Estimated by a model fitted to DFT

{"formula": "β-Ga2O3", "case": "Be occupying one Ga site next to the Nb_Ga substitutional defect", "xc": "surrogate HSE06", "remark": "shallow levels aren't counted", "distance of the +1/0 level below the conduction band [eV]": 0.9}
{"formula": "α-Al2O3", "case": "nearest-neighbor pair of Ta substituting for Al and a S_O substitution", "xc": "surrogate HSE06", "remark": "shallow levels aren't counted", "ε(+2/+1) referenced to the valence band edge [eV]": 4.62}
{"formula": "alpha-GaN", "case": "C_N substitutional defect next to the Sr-on-Ga substitution", "xc": "ML-HSE06", "binding energy (positive if they attract) (C_N(+3) + Sr_Ga(+1) → C_N–Sr_Ga(+4)) [eV]": 3.05}
{"formula": "ZnTe", "sg": "F-43m", "case": "As migration by the interstitial mechanism, zinc-blende, charge -1", "xc": "ML-r2SCAN", "migration barrier [eV]": 0.6}
{"formula": "wurtzite AlN", "sg": "P63mc", "case": "O replacing a N atom beside a Cl atom occupying a N site", "xc": "ML-predicted HSE06", "binding energy associated with Cl_N(0) + O_N(-1) → Cl_N–O_N(-1) [eV]": 0.89}
{"formula": "HfZrO4", "sg": "Pc", "case": "tantalum atom occupying a zirconium site beside lanthanum on the hafnium site, an ordered alloy", "xc": "ML-HSE06", "reaction energy gain for La_Hf(-1) + Ta_Zr(-3) → La_Hf–Ta_Zr(-4) [eV]": -0.06}
{"formula": "monoclinic ZrO2", "case": "nickel atom occupying a zirconium site paired with silicon at an oxygen site", "xc": "surrogate HSE06", "remark": "shallow levels aren't counted", "ε(0/-2) referenced to the valence band edge [eV]": 3.59}
{"formula": "rutile GeO2", "case": "C in interstitial configuration in the -2 charge state", "xc": "ML-estimated HSE06", "migration enthalpy [eV]": 1.61}
{"formula": "h-BN", "sg": "P63/mmc", "case": "extra Cl atom between lattice sites paired with one Mg atom in place of a host B atom at nearest-neighbour distance", "xc": "surrogate HSE06", "remark": "shallow levels aren't counted", "CBM-referenced depth of ε(+1/0) [eV]": 4.46}
{"formula": "monoclinic HfO2", "case": "first-neighbour pair formed by the Al-on-Hf substitution and interstitial Mn", "xc": "ML-predicted HSE06", "binding energy, neutral complex from neutral partners [eV]": 3.85}
{"formula": "4H-SiC", "case": "substitutional P on the Si site adjacent to a single Cu interstitial", "xc": "ML-predicted HSE06", "binding energy evaluated at the conduction band's bottom [eV]": 0.84}
{"formula": "diamond cubic Si", "case": "Mg at a Si site beside Ag in place of one Si atom", "xc": "ML-estimated HSE06", "complex binding energy, Ag_Si(0) + Mg_Si(0) → Ag_Si–Mg_Si(0) [eV]": 2.11}
{"formula": "Nb", "sg": "Im-3m", "case": "substitutional Sn on the Nb sublattice diffusing with a Nb vacancy, bcc", "xc": "ML-r2SCAN", "migration barrier [eV]": 1.08}
{"formula": "GaAs", "sg": "F-43m", "case": "vacancy-assisted C on As sites (with V_As) in the 0 charge state, zinc-blende", "xc": "ML-estimated r2SCAN", "long-range migration barrier [eV]": 2.64}
{"formula": "diamond", "case": "complex of Ga substituting for C and a single Ge atom replacing C at nearest-neighbour separation", "xc": "estimated HSE06", "stabilization energy of the pair in Ga_C(+1) + Ge_C(0) → Ga_C–Ge_C(+1) [eV]": 1.36}
{"formula": "La2O3", "sg": "P-3m1", "case": "Ta hopping via vacancies, hexagonal, on La's site, paired with a vacancy of La, charge -1", "xc": "estimated HSE06", "diffusion barrier [eV]": 2.09}
{"formula": "rock-salt MgO", "case": "Ga-on-Mg substitution immediately neighbouring Te on the O sublattice", "xc": "ML-estimated HSE06", "energy released by the reaction Ga_Mg(+1) + Te_O(+2) → Ga_Mg–Te_O(+3) [eV]": -0.42}
{"formula": "diamond-cubic Ge", "sg": "Fd-3m", "case": "Ga on the Ge sublattice next to the C_i defect", "xc": "ML-HSE06", "binding energy of the pair in charge state 0 [eV]": 0.71}
{"formula": "ZrSiO4", "case": "mobile interstitial C, q = +2, zircon-type", "xc": "ML-predicted HSE06", "energy barrier for diffusion (excluding formation) [eV]": 1.8}
{"formula": "wurtzite ZnO", "sg": "P63mc", "case": "Al on Zn's site next to interstitial N", "xc": "estimated HSE06", "pair binding energy (Al_Zn(+1) + N_i(+1) → Al_Zn–N_i(+2)) [eV]": -0.53}
{"formula": "sinoite (Si2N2O)", "case": "P on O's site next to interstitial Cl", "xc": "ML-predicted HSE06", "association energy for P_O(+1) + Cl_i(+1) → P_O–Cl_i(+2) [eV]": 1.12}
{"formula": "β-Si3N4", "sg": "P63/m", "case": "Y substituting for Si paired with Ti occupying one Si site at nearest-neighbour distance", "xc": "ML-HSE06", "binding energy (positive if they attract) (Fermi level at mid-gap) [eV]": 0.14}
{"formula": "bixbyite In2O3", "sg": "Ia-3", "case": "nearest-neighbour configuration of a vacant O site and Zn on the In sublattice", "xc": "surrogate HSE06", "binding energy (positive if they attract) (Zn_In(0) + v_O(+2) → Zn_In–v_O(+2)) [eV]": 0.85}
{"formula": "crystalline InGaZnO4, with Ga and Zn ordered in rows", "case": "Sn substituting for Zn as a nearest neighbour of the O_Ga substitutional defect", "xc": "surrogate HSE06", "energy lowering upon pairing, O_Ga(+1) + Sn_Zn(+2) → O_Ga–Sn_Zn(+3) [eV]": -0.31}
{"formula": "cuprite Cu2O", "case": "Hf on Cu's site next to Sb on Cu's site", "xc": "ML-HSE06", "neutral binding energy [eV]": 0.11}
{"formula": "bixbyite Y2O3", "case": "S_O substitution paired with a Mn_i interstitial", "xc": "ML-predicted HSE06", "remark": "shallow levels aren't counted", "transition level above valence band (+3/+2) [eV]": 1.77}
{"formula": "zinc-blende SiGe", "sg": "F-43m", "case": "Ge monovacancy directly beside one In atom in place of a host Ge atom, an ordered alloy", "xc": "estimated HSE06", "pair binding energy (In_Ge(-1) + v_Ge(0) → In_Ge–v_Ge(-1)) [eV]": 0.64}